Estimates only: a machine-learned model predicted what each named method would give, and no value below is a calculation or measurement. Some random noise has been added.

We consider Pt(001) on Li-ended γ-LiAlO2-type LiAlO2(101) with S at a dose of 9.6e14 cm^-2 where the two meet (remark: this method failed a lab check: a work of adhesion's change between two substrates), for which the ML-predicted r2SCAN+rVV10 film-substrate work of separation (including relaxation, with the impurity remaining on the surface where it is more stable) is 0.6 J/m².
With the ML-predicted r2SCAN+rVV10 functional, the relaxed adhesion energy (work per area to split the interface, minimized over which surface keeps the impurity) for RuB2(110) (ruthenium diboride structure) covered first with O impurities at 1.4e15 cm⁻² and then with Ir(001) (remark: this method has passed no lab check, and failed one on pairs that react) works out to 0.7 J/m2.
In ML-predicted r2SCAN, the work of separation (relaxed, with the impurity staying on whichever surface gives the lower energy) associated with Au(111) on Ti-ended Ti2SC(0001) (211 MAX structure) with 4.8 atoms of C per square nanometre where the two meet (remark: not checked against measurements) is about 1.84 J/m2.
ML-predicted r2SCAN work of adhesion (energy per area to part the interface into relaxed surfaces, leaving the impurity where the energy is lower) for Nb-ended aluminium diboride-type NbB2(0001) covered first with F at 0.67 monolayer coverage and then with Al(111) (remark: not checked against measurements): about 0.24 J/m².
In the ML-predicted r2SCAN description of the Os(0001)/PdCoO2(01-12) (delafossite structure) interface with 4.4 atoms/nm² of C (remark: not checked against measurements), the relaxed interfacial work of separation is about 1.7 J/m².
For Co2Si-type Ni2Si(210) covered first with 8.9e14 Mn atoms per square centimetre and then with Ba(110) (remark: not checked against measurements), the work of separation at the ML-predicted r2SCAN level of theory is 2.2 J/m².
The ML-predicted r2SCAN result for the relaxed work of separation (cost per unit area of detaching the film, with the impurity on the more favourable face) of an overlayer of Ru(0001) on MgO(001) (rock salt structure) with C at 9.1 atoms per nm² at the buried interface (remark: not checked against measurements) is 0.63 J/m2.
What does ML-predicted r2SCAN+rVV10 give for the interfacial work of separation (both surfaces relaxed, impurity retained by the one that binds it more strongly) of the Cr(110)/TiB(210) (FeB structure) stack with F at a coverage of 0.17 ML between the layers (remark: this method has passed no lab check, and failed one on pairs that react)? about 3.3 J/m2.
Note that the ML-predicted r2SCAN work of separation (relaxed separated slabs minus the joined interface, per unit area, with the impurity on its preferred side) for LaGaO3(120) (orthorhombic perovskite structure) covered first with 1.3e15 B atoms per square centimetre and then with In(101) (remark: not checked against measurements) is 0.7 J/m2.
